| crystal | space group | case | theory | remark | result |
|---|---|---|---|---|---|
| ordered Mg0.75Cd0.25Se | #115 | - | ML-r²SCAN+rVV10, quasi-harmonic to first order | - | α_V/3 at 300 K (r2SCAN) 4.5 ppm/K |
| amorphous Hf87Zr13 oxynitride with 7% N | - | - | ML-r²SCAN with HSE06's shift | a learned potential made the glass; this method failed a lab check | estimated E_g (Tauc) 4.43 eV |
| (12-32) Ba6Ga5O surface | #167 | - | ML-DFT-r2SCAN | - | γ_surf 0.56 J/m^2 |
| CuAl on InGaP2(001) | - | - | ML-r²SCAN with HSE06 band edges | this method failed a lab check | electron injection barrier 0.77 eV |
| Nd2NBr3 | Pbcn | - | ML-DFT-r2SCAN | - | static k value 12.0 |
| BiInC2Te6 | R3 | temperature: 300 | ML-r²SCAN+rVV10 | - | isotopically pure average lattice thermal conductivity at 300 K (r2SCAN, BTE) 1.41 W/(m·K) |
| FeIr4Si | #166 | - | ML-DFT-r2SCAN | - | estimated band gap 0.00 eV |
| Cu2ZnAl3AsSe5 | #81 | - | ML-HSEsol | - | estimated band gap 2.12 eV |
| Na2Si2O5 | Pbcm | interstitial Si | ML-DD-RSH-CAM | further charges may be stable | (0/+) CTL above the VBM 6.85 eV |
| Mg15V2O18 | C2/m | - | ML-DFT-r2SCAN | - | optical permittivity ε_opt 3.40 |
| Fm-3m Au(111) on Ia-3 Dy2O3(110) | - | - | ML-r²SCAN+rVV10 with HSE06 band edges | this method failed a lab check; 4f levels left out | electron injection barrier 3.08 eV |
| BaAlSiH | #156 | - | ML-DFT-r2SCAN | - | hole effective mass m_p* 0.61 m_e |
| Fm-3m SrF2(110) deposited on P63/mmc BaAgP(0001), fit 2 | - | - | ML-r²SCAN+rVV10 | this method failed a lab check | ideal work of separation 0.59 J/m^2 |
| (010) CaMgCdTe3 surface | #9 | - | ML-r²SCAN+rVV10 | - | γ_surf 0.39 J/m^2 |
| Te13Pd3Au2 | #164 | Pd/Te site exchange, charge: 0 | ML-DFT-r2SCAN | - | energy cost of swapping two nearby atoms 1.15 eV |
| Cr5Ag2P4Pt5 | #212 | - | ML-r²SCAN, quasi-harmonic to first order | - | α_V/3 at 300 K (r2SCAN) 11.8 ppm/K |